A fitted model's guesses for real and hypothetical materials.

Cs3Cu2AtO6 (C2/m) / ML-HSE06 / predicted band gap: 2.35 eV
UB6O12 (#14) / ML-HSE06 / predicted band gap: 4.08 eV
HgLiSrRbI3Br3 (#148) / ML-HSE06 / predicted band gap: 2.93 eV
Ba2Na2O3 (#75) / ML-GW (G0W0@r2SCAN) / predicted band gap: 4.33 eV